Estimated by a model fitted to DFT

When tetragonal K2PdCl4(111) on orthorhombic CaBr2(110) is calculated with ML-r²SCAN+rVV10, the work of separation is 0.3 J/m^2. We ran ML-r²SCAN+rVV10 on cubic TiC(100) on cubic TiW(100) [bcc (100)] and found that its work of separation is 4.9 J/m^2. When hexagonal Os(10-10) on hexagonal ScTe(10-10) is calculated with ML-r²SCAN+rVV10, the work of separation is 2.1 J/m^2. We ran ML-r²SCAN+rVV10 on cubic LiF(100) on orthorhombic PdSe2(001) and found that its work of separation is 0.3 J/m^2. We ran ML-r²SCAN+rVV10 on hexagonal Ti(0001) on monoclinic SrBiO3(011) (remark: this method failed a lab check: work of separation) and found that its work of separation is 5.7 J/m^2. When Fm-3m TbAs(100) on P-3m1 HfTe2(0001) is calculated with ML-r²SCAN+rVV10, the work of separation is 0.4 J/m^2. We ran ML-r²SCAN+rVV10 on I4/mmm MoSi2(101) on I4/mcm Zr2Ni(211) and found that its work of separation is 4.1 J/m^2. When triclinic In4Sn3O12(001) on trigonal La2O3(01-11) is calculated with ML-r²SCAN+rVV10, the work of separation is 1.4 J/m^2. We ran ML-r²SCAN+rVV10 on tetragonal ZnSb2O6(100) on cubic Ca3PN(100) and found that its work of separation is 2.1 J/m^2. When tetragonal SrGa4(112) on cubic LiF(100) is calculated with ML-r²SCAN+rVV10 (remark: this method failed a lab check: work of separation), the work of separation is 0.4 J/m^2. When P63/mmc Be(0001) on P6/mmm TaB2(0001) is calculated with ML-r²SCAN+rVV10, the work of separation is 4.5 J/m^2. When monoclinic YNbO4(010) on tetragonal MgF2(100) is calculated with ML-r²SCAN+rVV10, the work of separation is 1.1 J/m^2.